Predictions of a model fitted to DFT for possibly hypothetical materials (not simulated directly)

According to ML-r²SCAN, tetragonal Li₄AsSe₃ (I4/mmm, no. 139) has an intensity reflection coefficient at 550 nm of 52.2 %.

According to ML-r²SCAN, tetragonal ScZr₃In₄ (P4/mmm, no. 123) has a maximum ρλ over the transport axes of 26.3 ×10⁻¹⁶ Ω m².

At the ML-r²SCAN+rVV10 level, orthorhombic dimolybdenum carbide (101)/orthorhombic BaPd(010) shows a shortest interfacial contact distance of 2.52 Å.

At the ML-r²SCAN level, Ca3Ti5Pd3 (P21/c) shows a formation energy with SOC of -0.28 eV/atom.

At the ML-r²SCAN level, tetragonal CeScAl₂ (P4/mmm, no. 123) shows a bulk modulus of 63 GPa.

According to ML-r²SCAN, trigonal SrGeSi₄ (P3̄m1, no. 164) has an imaginary dielectric function ε2 (interband only) at 5 eV of 12.2.

According to ML-r²SCAN+rVV10, tetragonal USTe (P4/nmm, no. 129) has a magnetization M of 0.730 μB per atom.

At the ML-HSE level, orthorhombic Cu₂MoO₅ (Cmcm, no. 63) shows a theoretical density of 4.59 g/cc.

According to ML-r²SCAN, Sr7TiN6 (Pbcn) has an effective hole mass for density of states calculations of 6.6 mₑ.

According to ML-r²SCAN, orthorhombic Mg₉Ga₆Ir₄Pd₃Pt₂ (Pmmm, no. 47) has an A^U of 0.85.

At the ML-r²SCAN+rVV10 level, Ge₂₄As₁₅Te₃₂S₂₉ glass (at.%) (remark: a learned potential made the glass) shows a mean coordination number (MCN) of 2.6.

According to ML-r²SCAN, Li4Al9Zn12Ga8Co3 (Cm) has a θ_Debye of 403 K.

At the ML-r²SCAN+rVV10 and r²SCAN level, hexagonal BaMgOTe (P6₃mc, no. 186) shows an absolute value of the hydrostatic piezoelectric modulus dh of 2.10 pC/N.

According to ML-r²SCAN+rVV10, monoclinic In₂Sn₂S₃ (C2/c, no. 15) has a vibrational Helmholtz free energy at 600 K of -212 meV atom⁻¹.

At the ML-r²SCAN+rVV10 level, PtSeO (P3221) shows an estimated direct-gap volume deformation potential aV of 2.20 eV.

According to ML-r²SCAN, orthorhombic Hf₂ZnB₂ (Cmmm, no. 65) has a volume-normalized absorption cross section of a small nanosphere in water (400–700 nm) of 12.3 μm²/μm³.

According to ML-r²SCAN, tetragonal SrAu₂F₈ (I4̄, no. 82) has a bulk modulus of 28 GPa.

At the ML-r²SCAN+rVV10 shifted to the HSE06 gap level, monoclinic C₁₂H₇FeGaO₃S₃ (P2₁, no. 4) shows a Δn(589 nm) of 0.252.

At the ML-r²SCAN+U level, monoclinic MnAl₆Hf₄O₁₉ (P2₁/m, no. 11) shows a theoretical density of 6.72 g/cc.

At the ML-r²SCAN+rVV10 level, Pm-3m PdCu3(110) on Pm-3m TbMg(110), fit 4 shows a shortest interfacial contact distance of 2.56 Å.

According to ML-r²SCAN, trigonal BaLaHfGaIr (P3m1, no. 156) has a lightness in the CIE L*a*b* color space of 73.7.

According to ML-r²SCAN+rVV10 shifted to the HSE06 gap, MgF2 (P212121) has an Abbe value of 127.

At the ML-r²SCAN level, tetragonal Ca₂IrPdP (P4/mmm, no. 123) shows an imaginary dielectric function ε2 (interband only) at 5 eV of 4.71.

At the ML-r²SCAN level, Ca2Zn3Pt (Fmmm) shows a D(EF) of 0.503 per eV per atom.